Within ML-r²SCAN+rVV10, the bismuth(0001)/lithium phosphate (110) interface (remark: this method failed a lab check) is found to have a work of separation of 0.21 J/m².
Within ML-r²SCAN+rVV10, the magnesium(0001)/potassium chloride (001) interface (remark: this method failed a lab check) is found to have a work of separation of 0.19 J/m².